Rough figures, taken from calculations and perturbed at random.

The value we adopt for the approximate r²SCAN minimum segregation energy of the Pt(Br) alloy at 500 K is -1.6 eV.
The solute–vacancy pair binding energy (negative = repulsive) for V<sub>Pt</sub>-mediated Ag<sub>Pt</sub> diffusion in Pt (platinum), according to approximate r²SCAN, is -0.04 eV.
Within the approximate HSE06 approximation, the dopant segregation energy (interface minus Si bulk) for the H interstitial at the interface between Ge and the Si(111) substrate (1.95 x 10^14 cm^-2) takes the value about 0.0 eV.
For the Φ<sub>Bp</sub> for YSn3 on In2AsP(001) (remark: this method failed its lab check), the approximate r2SCAN with HSE06 band edges value is about 1.0 eV.
The approximate r2SCAN+rVV10 with HSE06 band edges value of the conduction-band edge of AgGaS<sub>2</sub> above that of LaOF for I-42d AgGaS2(101) on P4/nmm LaOF(001) is about -2.6 eV.
Estimated work of separation W<sub>sep</sub> for Al (111)/ReB<sub>2</sub> (11−20) (approximate r2SCAN+rVV10): 3.39 J/m^2.
The approximate HSE06 data give the shift of the VBO and CBO (In<sub>0.25</sub>Ga<sub>0.75</sub>N − GaN) for Fe incorporated on Ga or In sites at the In<sub>0.25</sub>Ga<sub>0.75</sub>N/GaN(0001) heterojunction interface (2.85 x 10^14 cm^-2) (remark: a nearly equal site gives another shift) as about 0.0 eV.
The approximate HSE06 value of the metastable (-/2-) CTL below the CBM for oxygen replacing arsenic next to an arsenic vacancy (O<sub>As</sub>–V<sub>As</sub>) in GaAs (gallium arsenide) (remark: O_As–v_As(-2) can rearrange into a lower defect; the host may rearrange around O_As–v_As(-2); O_As–v_As can rearrange into a lower defect) is -0.08 eV.
The predicted valence-band edge of In<sub>0.0625</sub>Al<sub>0.6875</sub>Ga<sub>0.25</sub>As above that of AlAs for In0.0625Al0.6875Ga0.25As/AlAs on GaAs(001), using approximate HSE06 + SOC, is 0.1 eV.
Approximate HSE06 barrier to migration along the (0 0 1) plane for potassium diffusing interstitially in GaN (gallium nitride) (+1 charge state): about 0.05 eV.
In the approximate r2SCAN+rVV10 with HSE06 band edges description of KTbS<sub>2</sub> (0001) grown on SrV<sub>2</sub>O<sub>6</sub> (100) (remark: 4f levels left out), the valence-band edge of KTbS<sub>2</sub> above that of SrV<sub>2</sub>O<sub>6</sub> is 3.19 eV.
